Estimated by a model fitted to DFT

Compound; Theory; Remark; Result
MoGe2(001) (Pnma)/Fe(110) (Im-3m) interface; ML-r2SCAN+rVV10; -; interface separation energy 3.9 J m⁻²
HfW2(100) (Fd-3m)/BaF2(111) (Fm-3m) interface; ML-r2SCAN+rVV10; this method failed a lab check: work of separation; interface separation energy 1.2 J m⁻²
TiGe2(010) (Fddd)/Cu(110) (Fm-3m) interface; ML-r2SCAN+rVV10; -; interface separation energy 2.6 J m⁻²
ScS(100) (Fm-3m)/Pb(111) (Fm-3m) interface; ML-r2SCAN+rVV10; -; interface separation energy 0.6 J m⁻²
Pm-3m Ti3InN(100) on Fm-3m TaN(100); ML-r2SCAN+rVV10; -; interface separation energy 2.9 J m⁻²
Xe(100) (Fm-3m)/CrSi2(10-10) (P6222) interface; ML-r2SCAN+rVV10; -; interface separation energy 0.3 J m⁻²
NbSe2(0001) (P63/mmc)/HoHg(111) (Pm-3m) interface; ML-r2SCAN+rVV10; -; interface separation energy 2.3 J m⁻²
ZrS(001) (P4/nmm)/NbGa3(101) (I4/mmm) interface; ML-r2SCAN+rVV10; -; interface separation energy 1.1 J m⁻²
I4/mcm Ta2Si(101) on P63/mcm Zr5Al3C(10-11); ML-r2SCAN+rVV10; -; interface separation energy 4 J m⁻²
HfN(100) (Fm-3m)/Gd2BiO2(001) (I4/mmm) interface; ML-r2SCAN+rVV10; -; interface separation energy 1.9 J m⁻²
Mo5Si3(101) (I4/mcm)/MoGe2(001) (Pnma) interface; ML-r2SCAN+rVV10; -; interface separation energy 3.8 J m⁻²
P4/nmm BiOBr(001) on I-42m Cu2CdSnS4(001); ML-r2SCAN+rVV10; -; interface separation energy 0.4 J m⁻²
Fm-3m PbTe(100) on Pn-3m SiC2N4(110); ML-r2SCAN+rVV10; -; interface separation energy 0.2 J m⁻²
Rh2P(110) (Fm-3m)/TiAl3(112) (I4/mmm) interface; ML-r2SCAN+rVV10; -; interface separation energy 3.5 J m⁻²
Pt2Si(112) (I4/mmm)/SrWO4(001) (I41/a) interface; ML-r2SCAN+rVV10; this method failed a lab check: work of separation; interface separation energy 0.5 J m⁻²
NbRu(110) (P4/mmm)/TbMg(100) (Pm-3m) interface; ML-r2SCAN+rVV10; -; interface separation energy 3.3 J m⁻²
WSi2(001) (I4/mmm)/CuInO2(01-12) (R-3m) interface; ML-r2SCAN+rVV10; this method failed a lab check: work of separation; interface separation energy 2.2 J m⁻²
P63/mmc Zr3Al3C5(0001) on Pm-3m ScAl3(111); ML-r2SCAN+rVV10; -; interface separation energy 2.6 J m⁻²
AlN(11-20) (P63mc)/Li2CN2(101) (I4/mmm) interface; ML-r2SCAN+rVV10; -; interface separation energy 1.1 J m⁻²
Fd-3m Ti2C(111) on Fm-3m CaTe(100); ML-r2SCAN+rVV10; this method failed a lab check: work of separation; interface separation energy 1.5 J m⁻²
Cs(110) (Im-3m)/NiSi3P4(102) (I-42m) interface; ML-r2SCAN+rVV10; this method failed a lab check: work of separation; interface separation energy 1 J m⁻²
CoSi(110) (P213)/WN(10-12) (P-6m2) interface; ML-r2SCAN+rVV10; -; interface separation energy 4.3 J m⁻²
InGaSb2(001) (P-4m2) [zincblende (100)]/Li3N(11-20) (P6/mmm) interface; ML-r2SCAN+rVV10; -; interface separation energy 1.5 J m⁻²
Ru(10-11) (P63/mmc)/Ni3S2(10-11) (R32) interface; ML-r2SCAN+rVV10; -; interface separation energy 3.2 J m⁻²
Ir4Si5(001) (P21/m)/CuBSe2(110) (I-42d) interface; ML-r2SCAN+rVV10; this method failed a lab check: work of separation; interface separation energy 1.2 J m⁻²
TiRe(110) (Pm-3m)/Mo5Ge3(110) (I4/mcm) interface; ML-r2SCAN+rVV10; -; interface separation energy 4.9 J m⁻²
Pnnm CuSe2(010) on Pm-3m BaMoO3(111); ML-r2SCAN+rVV10; -; interface separation energy 2.4 J m⁻²
Pt(001) on Ni2Si(101) (Co2Si structure); ML-r2SCAN+rVV10; this method has passed no lab check, and failed one on pairs that react; work of interfacial separation per unit area 4.5 J m⁻²
ZrB2(0001) (P6/mmm)/SrCaGe(001) (Pnma) interface; ML-r2SCAN+rVV10; this method failed a lab check: work of separation; interface separation energy 2.3 J m⁻²
MgTe2(100) (Pa-3)/BaHBr(001) (P4/nmm) interface; ML-r2SCAN+rVV10; -; interface separation energy 0.2 J m⁻²
P6/mmm La10Si8O3(10-10) on P63/mmc Zr(0001); ML-r2SCAN+rVV10; -; interface separation energy 2.6 J m⁻²
P63/mmc Hf(0001) on Fm-3m Cu(110); ML-r2SCAN+rVV10; -; interface separation energy 3.8 J m⁻²